1. NdCo2Ge2 in I4/mmm, No. 139: ML-r2SCAN lowest Drude plasma frequency 2.99 eV
2. YIrTe<sub>6</sub> in Pmm2, No. 25: ML-r2SCAN lowest Drude plasma frequency 0.73 eV
3. La<sub>6</sub>Sr<sub>2</sub>BiTe<sub>3</sub> in C2/m, No. 12: ML-r2SCAN+rVV10 lowest Drude plasma frequency 1.56 eV
4. Li2Au4InAl3 in P-4m2: ML-r2SCAN lowest Drude plasma frequency 5.93 eV
5. Sr<sub>4</sub>Au<sub>9</sub>Al<sub>13</sub> in P-6m2, No. 187: ML-r2SCAN lowest Drude plasma frequency 2.74 eV
6. Sr<sub>5</sub>Pt<sub>2</sub>Sn in I4/mcm, No. 140: ML-r2SCAN lowest Drude plasma frequency 1.68 eV
7. Sr<sub>6</sub>Bi<sub>3</sub>Ge<sub>5</sub> in Cm, No. 8: ML-r2SCAN lowest Drude plasma frequency 0.95 eV
8. SrAu2SnSi in I4mm: ML-r2SCAN lowest Drude plasma frequency 5.45 eV
9. ZrTaCo in Fmmm: ML-r2SCAN lowest Drude plasma frequency 2.55 eV
10. ordered HfNiPdIn<sub>0.5</sub>Al<sub>0.5</sub> in P-4m2, No. 115: ML-r2SCAN lowest Drude plasma frequency 4.29 eV
11. LaNi<sub>2</sub>Zn<sub>4</sub> in P4<sub>2</sub>/mnm, No. 136: ML-r2SCAN lowest Drude plasma frequency 3.77 eV
12. Cu<sub>4</sub>Pt<sub>5</sub>Ga in P4/mmm, No. 123: ML-r2SCAN lowest Drude plasma frequency 5.48 eV